{"formula": "GaAsSb (Sb content 12.5%)/Cd0.125Mg0.875S0.4375Se0.5625 heterojunction, coherently strained to (001)-oriented InP", "xc": "ML-HSE06 + SOC", "remark": "this method failed a lab check", "band offset VBM(GaAs0.875Sb0.125) − VBM(Cd0.125Mg0.875S0.4375Se0.5625) [eV]": 2.07}
{"formula": "Cl2Ge3H2O3", "sg": "C2/m", "case": "(100) surface plane, from the bulk band edges", "xc": "ML-DFT-HSE06", "ionization potential [eV]": 6.77}
{"formula": "Mg2Ag2PdSe4 (magnesium silver palladium selenide)", "sg": "P2_1/c", "xc": "ML-DFT-r2SCAN", "formation enthalpy [eV/atom]": -0.71}
{"formula": "InPSb (Sb content 25%)/CdSSe (Se content 37.5%) heterojunction, coherently strained to (110)-oriented InP", "xc": "ML-HSE06 + SOC", "remark": "this method failed a lab check", "band offset CBM(CdS0.625Se0.375) − CBM(InP0.75Sb0.25) [eV]": -0.23}
{"formula": "W7ZrTe16", "sg": "P-6m2", "case": "temperature: 300", "xc": "ML-r2SCAN+rVV10", "isotropic average of the lattice thermal conductivity tensor at 300 K without isotopic disorder (phonon Boltzmann equation, r2SCAN meta-GGA) [W/(m K)]": 13.3}
{"formula": "bilayer TiTeS", "xc": "ML-r2SCAN+rVV10", "remark": "this method failed a lab check", "work of separation W_sep [J/m^2]": 0.319}
{"formula": "ScAu4Al2", "sg": "I4/mmm", "xc": "ML-DFT-r2SCAN", "plasma frequency ω_p [eV]": 5.16}
{"formula": "ZnIn2Te4", "sg": "I-4", "xc": "ML-r2SCANh", "static relative permittivity": 11.0}